Surrogate-model predictions

We ran estimated r²SCAN+rVV10 on Pmmn Ag3Sn(100) on P-3m1 CaZn2P2(0001) (remark: this method failed a lab check: work of separation) and found that its work of separation is 0.93 J/m².
When YbPd (110) on a TiGe₂ (010) substrate is calculated with estimated r²SCAN+rVV10, the work of separation is 2.11 J/m².
When P-3m1 Ti2O(10-10) on P212121 KAs(001) is calculated with estimated r²SCAN+rVV10 (remark: this method failed a lab check: work of separation), the work of separation is 2.07 J/m².
We ran estimated r²SCAN+rVV10 on Pbam Ru5Si3(110) on Pm-3m KMgH3(110) (remark: this method failed a lab check: work of separation) and found that its work of separation is 2.24 J/m².
When Fe (110) on a hexagonal NbN (101̄0) substrate is calculated with estimated r²SCAN+rVV10, the work of separation is 3.34 J/m².
We ran estimated r²SCAN+rVV10 on Nb₂Se (001) on a BAs (100) substrate (remark: this method failed a lab check: work of separation) and found that its work of separation is 1.35 J/m².
We ran estimated r²SCAN+rVV10 on Zr (0001) on top of IrSi (011) (MnP type) (remark: this method has passed no lab check, and failed one on pairs that react) and found that its work of separation is 4.42 J/m².
We ran estimated r²SCAN+rVV10 on Nb₄O₅ (201) on an YB₂ (101̄0) substrate and found that its work of separation is 3.33 J/m².
When P21/m PbTi3O7(100) on Pnma GdScO3(100) is calculated with estimated r²SCAN+rVV10, the work of separation is 1.66 J/m².
We ran estimated r²SCAN+rVV10 on LaMg (110) on a PaAs₂ (001) substrate and found that its work of separation is 1.78 J/m².
When Ga (010) on top of HfSiO₄ (101) (zircon type) is calculated with estimated r²SCAN+rVV10 (remark: this method failed a lab check: a work of adhesion's change between two substrates), the work of separation is 1.09 J/m².
We ran estimated r²SCAN+rVV10 on In (001) on a trigonal La₂O₃ (011̄1) substrate (remark: this method failed a lab check: work of separation) and found that its work of separation is 0.6 J/m².